Estimates, from a fitted model

For each compound: ML-estimated volume per atom [Å³]; ML-estimated modulus of compression [GPa]; ML-estimated hardness [GPa]
Co3Y2Si5: 14.80 144 9.7
Mg3Cr7BrO13: 10.98 174 12.1
Ba0.94Zn0.06Te2P4: 27.2 27.7 2.43
Te2Cl5: 30.1 12.3 0.79
Co2Cu0.1Ni0.9O4 (space group Fd-3m): 9.58 192 9.7
EuV4KO12: 14.55 71 5.9
Fe2H8Sr: 8.58 47.0 3.46
AsS5CuH6NC2: 14.75 14.9 1.44
Bi3Sc5O12: 13.57 113 7.5
KAs0.15Sb0.85F6 (space group R-3): 15.68 9.2 0.97
ZnH10C2Rh2Br4: 13.92 16.6 1.53
P2FeCrSb2 (space group R3m): 16.87 108 6.5
Sr2CoO2Mg2Te2: 21.0 55 4.03
Ba6F21MoSc: 15.82 42.5 2.25
RbGa3S2O6F6 (space group P6_3mc, #186): 14.16 31.8 3.35
Na2Li4Se3 (space group C2/m, #12): 19.61 31.9 1.12
HoGePd4: 16.62 144 5.2
K2InGe2: 31.3 21.8 1.86
RbBaAsS4: 28.8 20.7 1.19
Gd2Al3H8PtCl2O4: 12.91 55 3.31
CaPC2O8: 12.81 56 4.07
Ba4NaGa5O12: 15.59 81 5.9
Cu4H6C6I5NO2: 18.57 13.9 2.00
AgC0.94Si0.06N: 18.25 28.1 2.10